Values estimated by a neural network (not calculations):

compound & symmetry & case & theory & ionization potential [eV] \\
\hline
Ba3TlPbF13 & Cc, monoclinic & (010) surface & ML-r2SCAN+rVV10 & 8.34 \\
InMoS4 & C2/m, monoclinic & (20-1) surface & ML-r2SCAN+U & 5.88 \\